Within ML-HSE06 + spin-orbit coupling, an AlGaAs (Al fraction 0.75)/In0.625Al0.1875Ga0.1875P heterostructure, pseudomorphic on GaP(001) (remark: this method failed a lab check) is found to have a hole barrier from the first layer into the second of 0.14 eV.
Within ML-HSE06 + spin-orbit coupling, an Al0.875Ga0.125As0.1875P0.8125/AlAs heterostructure, pseudomorphic on Ge(110) (remark: this method failed a lab check) is found to have a hole barrier from the first layer into the second of -0.21 eV.
In0.875Ga0.125As/AlAs0.3125Sb0.6875 on In0.875Al0.125As(001) was studied in ML-HSE06 + spin-orbit coupling (remark: this method failed a lab check), where its hole barrier from the first layer into the second equals -0.06 eV.
an In0.5Al0.5As0.5625P0.4375/InGaAs (In fraction 0.5) heterostructure, pseudomorphic on InP(001) was studied in ML-HSE06 + spin-orbit coupling (remark: this method failed a lab check), where its hole barrier from the first layer into the second equals -0.39 eV.